A fitted model's guesses for known or invented materials (not calculations).

1. gallium metaphosphate (GaP3O9) (Cc): ML-r2SCAN, quasi-harmonic to first order mean linear thermal expansion at 300 K by r2SCAN 5.8 10⁻⁶/K
2. P63mc InN(11-20) on Fm-3m Rb2SnCl6(110), fit 2: ML-r2SCAN+rVV10 with HSE06 band edges valence offset (film less substrate) 2.50 eV
3. RhGe on InP(001): ML-r2SCAN meta-GGA interface energy 0.82 J/m²
4. SnNpK2S4 (P2/m): ML-r2SCAN+rVV10 hole mass 0.84 m_e
5. Hg0.375Cd0.125Mg0.5Te/Hg0.4375Cd0.5625S0.375Te0.625 on CdTe(001): ML-HSE06 with spin–orbit coupling (remark: this method failed a lab check) hole barrier from the first layer into the second -0.19 eV
6. ordered CaSe0.5Te0.5(2-1-11) slab (P3), from the bulk band edges: ML-HSE06 hybrid DFT ionization energy 5.12 eV
7. LiTlMgCl6 (C2/c): ML-HSE06 hybrid DFT estimated band gap 3.30 eV
8. Cu2GeTe3(121) (Imm2) grown on HgPt(101) (P4/mmm): ML-r2SCAN+rVV10 (remark: this method failed a lab check) work of separation 1.23 J/m²